Estimated by a model fitted to DFT

## P6/mmm LaCu2(0001) on Im-3m W(100)
ML-r2SCAN+rVV10 results
work of separation W_sep: 4.3 J/m2

## Cmcm NbB(111) on I-42d CuBSe2(110)
ML-r2SCAN+rVV10 results
remark: this method failed a lab check: work of separation
work of separation W_sep: 2.1 J/m2

## rhombohedral CaCO3(10-11)/γ-Li3PO4(110)
ML-r2SCAN+rVV10 results
work of separation W_sep: 1.1 J/m2

## hexagonal LiPd(10-11)/monoclinic CoGe(001)
ML-r2SCAN+rVV10 results
work of separation W_sep: 2.6 J/m2

## fcc Al(111)/cubic BaO(100)
ML-r2SCAN+rVV10 results
remark: this method failed a lab check: work of separation
work of separation W_sep: 0.9 J/m2

## hexagonal YCu5(10-10)/bcc W(100)
ML-r2SCAN+rVV10 results
work of separation W_sep: 4.3 J/m2

## monoclinic ZnV2O6(001)/trigonal CaMg2N2(0001)
ML-r2SCAN+rVV10 results
work of separation W_sep: 1.2 J/m2

## P63/mmc Nb2GaC(0001) on P-3m1 ZrS2(0001)
ML-r2SCAN+rVV10 results
remark: this method failed a lab check: work of separation
work of separation W_sep: 2.5 J/m2

## zinc-blende AlSb(110)/tetragonal GeO2(110)
ML-r2SCAN+rVV10 results
work of separation W_sep: 1.3 J/m2

## Fe(110) on top of Bi2O3(010) (bismite structure)
ML-r2SCAN+rVV10 results
remark: this method failed a lab check: a work of adhesion's change between two substrates
work of separation W_sep: 1.3 J/m2

## hexagonal Tc(0001)/rhombohedral B13C2(01-15)
ML-r2SCAN+rVV10 results
work of separation W_sep: 4.5 J/m2

## R-3m Y2C(10-14) on P63/mmc Os(10-11)
ML-r2SCAN+rVV10 results
work of separation W_sep: 3.4 J/m2